ML estimates for possibly hypothetical materials (not simulated directly).

Li<sub>2</sub>TaVS<sub>4</sub> (P-6m2); ML-r²SCAN; gap to the next-higher conduction band 0.5 eV
Ba<sub>2</sub>CeCd<sub>2</sub>Sb<sub>4</sub> (C2/m); ML-r2SCAN+rVV10; gap to the next-higher conduction band 0.0 eV